Machine-learning estimates, not calculations

formula	theory	remark	result
AgAlTe$_2$(110) covered by LaCu$_2$(0001)	surrogate r²SCAN+rVV10	this method failed a lab check: work of separation	ideal work of separation (W$_{sep}$) 1.46 J/m2
Im-3m V(100) on P63/mmc Ta2GaC(0001)	surrogate r²SCAN+rVV10	-	ideal work of separation (W$_{sep}$) 4.58 J/m2
SnWO$_4$(010) covered by NiB(010)	surrogate r²SCAN+rVV10	this method failed a lab check: work of separation	ideal work of separation (W$_{sep}$) 0.66 J/m2
Na$_4$OI$_2$(001) covered by Zr$_2$Ni(211)	surrogate r²SCAN+rVV10	this method failed a lab check: work of separation	ideal work of separation (W$_{sep}$) 0.57 J/m2
ZrMo$_2$(100) covered by Hf$_3$Al$_3$C$_5$(0001)	surrogate r²SCAN+rVV10	-	ideal work of separation (W$_{sep}$) 3.24 J/m2
ZnSiO$_3$(100) covered by LaNi$_2$(111)	surrogate r²SCAN+rVV10	this method failed a lab check: work of separation	ideal work of separation (W$_{sep}$) 3.44 J/m2
Sr(111) on HfN(001) (rock salt structure)	surrogate r²SCAN+rVV10	this method has passed no lab check, and failed one on pairs that react	separation work 1.05 J/m2
NiO(100) covered by MoSi$_2$(001)	surrogate r²SCAN+rVV10	this method failed a lab check: work of separation	ideal work of separation (W$_{sep}$) 1.37 J/m2
Fm-3m Ag(100) on P63/mmc Ti(10-10)	surrogate r²SCAN+rVV10	-	ideal work of separation (W$_{sep}$) 3.01 J/m2
MoO$_3$(100) covered by VRh$_3$(100)	surrogate r²SCAN+rVV10	this method failed a lab check: work of separation	ideal work of separation (W$_{sep}$) 2.33 J/m2
P63/mmc Ru(10-11) on Fm-3m Na2Se(110)	surrogate r²SCAN+rVV10	this method failed a lab check: work of separation	ideal work of separation (W$_{sep}$) 1.37 J/m2
Ag$_2$BaSnS$_4$(010) covered by TlSbTe$_2$(01$\bar{1}$2)	surrogate r²SCAN+rVV10	-	ideal work of separation (W$_{sep}$) 0.45 J/m2